Output of a DFT surrogate for known or invented materials (not calculations):

When Ba8Ni4TeSe3O24 in Fdd2 is calculated with ML-hybrid DFT (HSE06), the formation enthalpy is -1.86 eV per atom.